Approximate values: calculated results with some random noise added.

For Ti migration by the vacancy mechanism in HfO2 (Pca21, polar orthorhombic, on Hf's site, paired with a vacancy of Hf, charge -4), the energy of the highest saddle point for an impurity jump expected from approximate r²SCAN is 2.21 eV.
Property: pairing energy for EF at midgap (positive means attraction); system: Li_Ga–Hf_Ga in beta-gallia; approximate HSE06 value: 1.03 eV.
Modelling N_i–S_C in 4H-silicon carbide (remark: N_i can rearrange into a lower defect) with approximate HSE06, one finds that the pairing energy for S_C•• + N_i′ → (S_C–N_i)• (positive means attraction) is 0.9 eV.
The approximate r²SCAN work of adhesion Wad for rigid separation for Al2O3 with a crystalline RhW overlayer, interfacial oxygen 2 nm⁻² (remark: a learned potential made the glass) is 2.2 J m⁻².
For B_Si–Al_Si in β-silicon nitride, the pairing energy for neutral pair from neutral constituents (positive means attraction) expected from approximate HSE06 is 0.95 eV.
For the metastable E(+4/+3) - E_VBM for Sc_Hf–S_O in monoclinic hafnium dioxide (P2_1/c) (remark: a level of S_O–Sc_Hf may be missing), the approximate r²SCAN value is about 0.5 eV.
Based on approximate HSE06, the E_mig for 3D diffusion for La_i diffusion in titania (P4_2/mnm, rutile, q=+3) (remark: The r2SCAN search in the smaller supercell gave a path whose top lies 0.3 eV above this path's highest saddle in that same cell; r2SCAN's barrier changed by -0.38 eV from the smaller supercell to the larger, so it may not be converged in the cell's size; In r2SCAN a form with the displaced host atom further from the guest, or the host further rearranged, lies up to 0.7 eV below the lowest compact form) is estimated at about 1.6 eV.
In the case of the MgH2(110)/LuNiSb(110) interface, the ΔEv (MgH2 relative to LuNiSb) from approximate r²SCAN+rVV10 with HSE06 band edges is -3.6 eV.
Within the approximate HSE06 approximation, the energy to transfer the dopant from the In0.25Ga0.75As interior to the interface for O_As at the In0.25Ga0.75As/GaAs(001) interface (sheet concentration of 1.56×10¹⁴ atoms/cm²) takes the value 0.06 eV.
Here the pairing energy for neutral pair from neutral constituents (positive means attraction) for Mg_Al–Ga_Al in α-aluminium oxide is given by approximate HSE06 as 0.37 eV.
Property: pairing energy for Be_In′ + Mg_In′ + 2 h⁺ → (Be_In–Mg_In)× (positive means attraction); system: Mg_In–Be_In in ZB indium(III) phosphide; approximate HSE06 value: 0.16 eV.
With approximate r²SCAN with HSE06 band edges, the hole Schottky barrier for Nb3Sn/O-terminated diamond(001) (remark: this method failed its lab check) is 2.36 eV.
Approximate HSE06 puts the pairing energy for neutral pair from neutral constituents (positive means attraction) for V_Ga–Sn_In in CuAu-type In0.5Ga0.5As (chemically ordered alloy) (remark: Sn_In–v_Ga can rearrange into a lower defect; v_Ga can rearrange into a lower defect) at 0.8 eV.
Here the metastable E(0/-1) - E_VBM for a vacancy of In next to a vacancy of P in zinc-blende InP (F-43m) is given by approximate r²SCAN as about 0.9 eV.
